# Learned estimates of DFT results for possibly hypothetical materials (not calculations)

* tetragonal TaPt6Zn in P4/mmm: ML-r2SCAN+rVV10 shear modulus μ 105 GPa